According to ML-r2SCAN meta-GGA, Ca2PtSi3 (P6/mmm) has an unscreened plasma frequency of 3.41 eV.
According to ML-r2SCAN meta-GGA, the a-SiO2/a-HfO2 interface with AlO_x interlayer (Al dose 10.9×10¹⁴ cm⁻²) (remark: a learned potential made the glass; this method failed a lab check; the HfO2 is largely crystalline) has a change in threshold voltage of 0.200 V.
According to ML-r²SCAN+rVV10, monolayer InSe on TaN(100) has a work of adhesion W_adh for rigid separation of 2.59 J/m².
At the ML model of the study of a defect (r²SCAN, against HSE06's band edges) level, interstitial H in SnGe2Si (I-42d) (remark: further charges may be stable) shows a ΔH_f of the defect at E_F = E_VBM + E_g/2 in its most favorable growth limit of 1.88 eV.
At the ML-r²SCAN with HSE06's shift level, non-crystalline Si0.67Ti0.14B0.12Al0.07O1.9 (remark: a learned potential made the glass; this method failed a lab check) shows an estimated Tauc gap of 4.86 eV.
At the ML-DFT-LDA level, the (021) surface of Y5Sc (Cmcm) shows a workfunction of 3.31 eV.
At the ML-r2SCAN meta-GGA level, the Ag-Zn compound AgZn (Pm-3m, no. 221) (remark: without LO-TO splitting) shows a highest Γ-point phonon frequency of 154 1/cm.
According to ML-r²SCAN+rVV10, monolayer InSe on Sb(0001) has a work of adhesion W_adh for rigid separation of 0.23 J/m².
According to ML-r²SCAN+rVV10, a neutral Mo vacancy in Mo2Re (P-3m1) (Mo-rich) has a defect formation energy of 2.76 eV.
At the ML-r2SCAN meta-GGA level, a (001)-oriented surface of La-Pt-Zn compound LaPt4Zn (Cmmm, no. 65) shows a workfunction of 4.20 eV.
According to ML-r²SCAN+rVV10, CoAl (110)/wolframite-structured MgWO4 (−111) (remark: this method failed a lab check) has an ideal work of separation of 1.03 J/m².
At the ML-r2SCAN meta-GGA level, ZrFSi (Pnma, no. 62) shows an electrical resistivity at 300 K of 51 μΩ-cm.